{"formula": "Ba3PdO4", "sg": "I4/mmm", "xc": "ML-r2SCAN", "P-wave velocity VP [km s⁻¹]": 4.61}
{"formula": "Sr3PbTe4", "sg": "R-3m", "xc": "ML-r²SCAN+rVV10", "energy of zero-point lattice vibrations [meV atom⁻¹]": 16.6}